1. Sr6Au(GaN2)2N3 (space group P21212, no. 18): ML-r2SCAN second-order elastic constant C12 52 GPa
2. Sr2SnSbP (space group P-1, no. 2): ML-r2SCAN+rVV10 estimated direct band gap with SOC 0.70 eV
3. thallium scandium protactinium sulfide Tl3Sc2PaS6 (space group C2/m, no. 12): ML-r2SCAN+rVV10 interband contribution to ε_2 at 1 eV 3.82
4. cerium aluminum gallium germanide Ce2Al4Ga3Ge (space group P4/mmm, no. 123): ML-r2SCAN spin polarisation of the current -30 %
5. dysprosium tin selenide Dy2SnSe5 (space group Pbam, no. 55): ML-r2SCAN electronic zero-frequency reflectivity R(0) 0.284
6. K2Ba4Ni5TeO18 (space group P-3m1, no. 164): ML-r2SCAN+U splitting between the lowest CB and the next like-spin CB 0.02 eV
7. Li8Nb2S9 (space group P-1): ML-r2SCAN mean sound velocity v_m 2.89 km/s
8. In4CoTe3P3Se4 (space group P212121, no. 19): ML-r2SCAN+rVV10 and PBEsol+U electronic zero-frequency reflectivity R(0) 0.302
9. ZnLaFeIrO6 (space group Pc, no. 7): ML-r2SCAN+U and HSE06 largest longitudinal piezoelectric modulus d 6.7 pC/N
10. SrMgTiO4 (space group P21/m): ML-r2SCAN with spin–orbit coupling spin-splitting energy ΔE (CB) 0.0 meV
11. HfNCl (space group R-3m): ML-r2SCAN+rVV10 ⟨ω_ph⟩ 314 1/cm
12. YAg5Ga (space group P4/mmm): ML-r2SCAN interband contribution to ε_2 at 1 eV 32.7
13. BeCl2 (space group Ibam): ML-r2SCAN+rVV10 vib. free energy (1000 K) -297 meV atom⁻¹
14. Ba4Sr2Te3S3 (space group P1, no. 1): ML-r2SCAN+rVV10 shifted to the HSE06 gap V_d 9.8
15. Mg(10-10) deposited on Gd2BiO2(101), lattice match 4: ML-r2SCAN+rVV10 contact potential difference Φ(film) − Φ(substrate) 0.26 eV
16. Sr2MnSeO6 (space group Fm-3m): ML-r2SCAN spin-wave bandwidth 33 meV
17. Al-Ga-Ir-Pt compound Al2Ga4IrPt (space group Cmcm, no. 63): ML-r2SCAN absolute spin polarisation at the Fermi level 2.9 %
18. RbNaSe (space group P4/nmm): ML-r2SCAN+rVV10 and r2SCAN mean LO phonon frequency ω_LO 19.5 meV
19. AuPO3 (space group C2/m, no. 12): ML-r2SCAN second-order elastic constant C12 35 GPa
20. EuZrMn2Pd3S9 (space group Amm2): ML-vdW-DF3-opt2 largest atomic magnetic moment 6.0 Bohr magnetons
21. Ti-Al-Fe-Pt compound Ti4Al10Fe3Pt5 (space group P4/mmm, no. 123): ML-r2SCAN formation energy E_f calculated with spin–orbit coupling (SOC) -0.72 eV/atom
22. Cs2TiO(Sb2O7) (space group Pnma, no. 62): ML-r2SCAN shifted to the HSE06 gap linear absorption coefficient (direct transitions, 589 nm) 0.0 per μm
23. titanium silver nitride Ti3AgN (space group Pm-3m, no. 221): ML-r2SCAN Poisson coefficient 0.255
24. LaPd2Bi (space group P63/mmc): ML-r2SCAN reflectivity at 550 nm 34.9 %
25. indium calcium selenide InCaSe3 (space group R-3, no. 148): ML-r2SCAN density 4.77 g/cm³
26. Eu2Be2HfO7 (space group P-421m): ML-r2SCAN shifted to the HSE06 gap index of refraction at 589 nm for light polarized perpendicular to the c-axis 1.99
27. AgScS2 (space group C2/m): ML-r2SCAN+rVV10 gravimetric heat capacity at constant volume (298 K) 0.421 J/g·K
28. copper nickel sulfide CuNiS2 (space group P-1, no. 2): ML-r2SCAN root-mean-square Fermi velocity 2.64 ×10⁵ m/s
29. C16H16N2 (space group Cc, no. 9): ML-r2SCAN+rVV10 formation energy E_f calculated with spin–orbit coupling (SOC) -0.02 eV/atom
30. Ti2NiGa2 (space group I41/amd): ML-r2SCAN product of resistivity and electron mean free path along the most favourable axis 23.8 ×10⁻¹⁶ Ω m²
31. Ba3MgAg4Bi4 (space group P4/mbm): ML-r2SCAN+rVV10 absorption cross section per particle volume (C_abs/V) for a small sphere immersed in water, 400 to 700 nm 12.3 μm²/μm³
32. yttrium zirconium telluride Y2ZrTe5 (space group Pnma, no. 62): ML-r2SCAN A^U 0.195